We used a machine-learned model to estimate what the named method would give for every value below; these are not calculations or measurements. Some random noise has been added.

Applied to the Sc(0001)/VB(111) (CrB structure) interface with H at a coverage of 1/4 ML (remark: not checked against measurements), ML-predicted r2SCAN gives the relaxed work of separation (impurity left on the energetically preferred surface) as 3.2 J/m².
Evaluating the relaxed work of adhesion for the Cu(111)/lithium niobate-type LiTaO3(10-10) boundary decorated with 13.5 atoms/nm² of Mn (remark: not checked against measurements) with ML-predicted r2SCAN gives 1.2 J/m².
Entry for a layer of Cu(001) on a substrate of Sr-ended cubic perovskite-type SrMoO3(001) with a sheet density of 8.9e14 H atoms per cm² sandwiched between them (remark: not checked against measurements): ML-predicted r2SCAN film-substrate work of separation (including relaxation, with the impurity remaining on the surface where it is more stable) = about 0.9 J/m².
For the relaxed separation work (lower of the values for leaving the impurity on the film or on the substrate) of the In(101)-on-MoSi-ended A15-type Mo3Si(001) interface carrying Cr at 1.33 monolayer coverage (remark: this method has passed no lab check, and failed one on pairs that react), ML-predicted r2SCAN+rVV10 yields 3.4 J/m2.
When the Rh(111)/PdCoO2(01-12) (delafossite structure) interface after the addition of 1.5e14 atoms/cm² of F (remark: not checked against measurements) is treated with ML-predicted r2SCAN, the relaxed work of adhesion is 1.50 J/m².
In the ML-predicted r2SCAN description of AgMg(110)/rutile-type IrO2(100) with an amount of N equivalent to 0.58 ML between film and substrate (remark: not checked against measurements), the relaxed film-substrate work of separation is about 2.3 J/m².
For a system consisting of a layer of Cr(110) on a substrate of rutile-type TiO2(100) with Si at an areal density of 11.1 nm^-2 sandwiched between them (remark: this method failed a lab check: a work of adhesion's change between two substrates), the ML-predicted r2SCAN+rVV10 work of separation (relaxed, with the impurity staying on whichever surface gives the lower energy) is 1.5 J/m2.
For Pt(001)/Pd-ended PdCoO2(0001) (delafossite structure) with B at 1.00 monolayer coverage between film and substrate (remark: this method has passed no lab check, and failed one on pairs that react), the relaxed separation work (lower of the values for leaving the impurity on the film or on the substrate) at the ML-predicted r2SCAN+rVV10 level of theory is about 4.4 J/m².
Using ML-predicted r2SCAN, we find that the relaxed work of separation (impurity left on the energetically preferred surface) for Cd(0001)/V-ended aluminium diboride-type VB2(0001) with Zr at an areal density of 5.6 nm^-2 between film and substrate (remark: not checked against measurements) is 2.2 J/m².
Here the relaxed work of separation for a layer of Rh(111) on a substrate of Al2O3(0001) (corundum structure) with B at a coverage of 0.38 ML sandwiched between them (remark: this method failed a lab check: a work of adhesion's change between two substrates) is given by ML-predicted r2SCAN+rVV10 as 2.91 J/m².
Within ML-predicted r2SCAN, the relaxed work of separation for the K(110)/WSi2(001) (molybdenum disilicide structure) interface after the addition of Zr at a coverage of 2/3 ML (remark: not checked against measurements) comes to 0.74 J/m².
The relaxed adhesion energy (work per area to split the interface, minimized over which surface keeps the impurity) that ML-predicted r2SCAN assigns to the Rh(001)/spinel-type ZnGa2O4(001) stack with O at a coverage of 0.60 ML between the layers (remark: not checked against measurements) is 0.35 J/m2.
